Provenance: each value below was estimated by a machine-learned model emulating the named method, and none was calculated or measured. Some random noise has been added.

At the ML-estimated r2SCAN level, the work of separation (relaxed separated slabs minus the joined interface, per unit area, with the impurity on its preferred side) for the Sr(111)/Al-ended Ti2AlC(0001) (211 MAX structure) stack with 5.7 F atoms per square nanometre between the layers (remark: not checked against measurements) is 1.0 J/m2.
Result for silicon containing an interstitial Ag atom attached to the Se3V complex, ML-estimated HSE06 level, neutral-interstitial binding energy: 2.4 eV.
This section concerns substitutional Zn on the Si site at the interface of amorphous Tb2O3 on Si(001) (remark: an idealized interface; a learned potential made the glass), whose segregation energy (final minus initial energy as the dopant leaves the semiconductor interior for the best interface site) in ML-estimated r2SCAN is -1.21 eV.
At the ML-estimated HSE06 level, the pair binding energy (energy of the isolated neutral defects minus that of the neutral pair) for the O interstitial next to Ca substituting for Zn in ZnSe (F-43m) is about 1.36 eV.
The table lists the ML-estimated r2SCAN solute segregation energy (energy with the dopant at its preferred interface site less that with it in the semiconductor) for an extra Pd atom between lattice sites sitting between the K (bcc) film and the Si(111) surface (remark: an idealized interface) as about -1.4 eV.
ML-estimated HSE06 puts the sequential binding energy (energy with which the preformed neutral cluster holds one further neutral interstitial) for the defect in silicon made by adding the Ta_i defect to a cluster of one Sn substituted next to a vacancy at about 2.59 eV.
For a defect pair in silicon with Sb substituting for Si next to one Mo atom in an interstitial position, the defect binding energy (pair and separate parts all uncharged, positive means bound) expected from ML-estimated HSE06 is 0.00 eV.
ML-estimated r2SCAN separation energy per unit area (after relaxation, impurity kept on the side that minimizes the energy) for Sn(100) in contact with rock salt-type NbN(001) across an interface containing a sheet density of 1.2e15 S atoms per cm² (remark: not checked against measurements): 0.2 J/m2.
For the nearest-neighbour pair of interstitial vanadium and one Y atom in place of a host Ge atom in SiGe, the ML-estimated HSE06 pair binding strength (energy by which the neutral pair lies below its separate neutral constituents) is 2.1 eV.
If you need the pair binding energy (neutral charge states, negative if unbound) for the nearest-neighbour configuration of the S-on-N substitution and Ba occupying one B site in cubic BN, ML-estimated HSE06 gives about 1.5 eV.
Turning to Zr at an interstitial site at the interface between Ni2Ge and Ge(110) (remark: an idealized interface), the ML-estimated r2SCAN segregation energy (energy change on moving the dopant from inside the semiconductor to its most stable interface site) amounts to -2.84 eV.
In ML-estimated r2SCAN+rVV10, the work of separation (relaxed, with the impurity staying on whichever surface gives the lower energy) associated with TiSi2(111) (C54 structure) covered first with 1.2e15 atoms/cm² of P and then with Ce(111) (remark: this method has passed no lab check, and failed one on pairs that react) is 0.83 J/m2.
We consider a pair of adjacent defects in monoclinic HfO2 comprising the La-on-Hf substitution and vanadium substituting for Hf, for which the ML-estimated HSE06 pair binding strength (energy by which the neutral pair lies below its separate neutral constituents) is 4.7 eV.
